A machine-learned model estimated all of the following values to approximate the stated functional; they are not calculations or measurements. Some random noise has been added.

Going by ML-predicted hybrid DFT (HSE06), the pair binding strength (energy by which the neutral pair lies below its separate neutral constituents) for a pair of adjacent defects in 1L MoSe$_{2}$ comprising In on the Mo sublattice and an extra Na atom on the monolayer should be about 1.95 eV.
If ML-predicted hybrid DFT (HSE06) is used for the complex formed by bromine on the arsenic site and tungsten in an interstitial position in zinc blende GaAs, the resulting binding energy (positive if they attract) (between neutral defects) is 0.03 eV.
The ML-predicted hybrid DFT (HSE06) number for the pair binding energy for neutral defects (energy released on pairing) of Bi on Ge's site next to interstitial F in alpha-quartz GeO2 (P3121) is 4.0 eV.
Based on ML-predicted hybrid DFT (HSE06), the pair binding energy (isolated defects minus complex) for neutral defects for interstitial Cu next to interstitial Ni in zinc-blende ZnS (F-43m) is estimated at 1.07 eV.
For a carbon–tantalum defect pair (C_As–Ta_i) in AlAs (aluminum arsenide), ML-predicted hybrid DFT (HSE06) gives the binding energy (> 0 is attractive) for neutral defects as 2.27 eV.
When the Au–La complex (Au$_\text{Zn}$–La$_\text{Zn}$) in cubic ZnS is treated with ML-predicted hybrid DFT (HSE06), the binding energy (positive if they attract) (between neutral defects) is 3.36 eV.
For the Sb_{O}-Bi_{O} complex in monoclinic ZrO2 (#14), the binding energy E_b for neutral defects (positive means attraction) at the ML-predicted hybrid DFT (HSE06) level of theory is 1.3 eV.
Question: For the (Cr<sub>i</sub> + Te<sub>O</sub>) complex in ceria (cerium(IV) oxide), what is the association energy for neutral defects (isolated defects minus complex) in ML-predicted hybrid DFT (HSE06)? Answer: about 0.1 eV.
The value we adopt for the ML-predicted hybrid DFT (HSE06) complex binding energy (sum of the two neutral formation energies minus that of the neutral pair) of the nearest-neighbour configuration of one H atom adsorbed on the sheet and one Ag atom adsorbed on the sheet in 1L MoTe$_{2}$ is about 1.08 eV.
The entry for a defect pair of tungsten in an interstitial position and a substitutional bromine impurity at the phosphorus site in 3C-gallium monophosphide records the ML-predicted hybrid DFT (HSE06) E$_{b}$ for neutral pair from neutral constituents (energy cost of separating the pair) as about 0.2 eV.
Result for a copper interstitial defect adjacent to a titanium interstitial defect (Cu(i)–Ti(i)) in cubic In2O3, ML-predicted hybrid DFT (HSE06) level, association energy (neutral defects, > 0 is attractive): 0.5 eV.
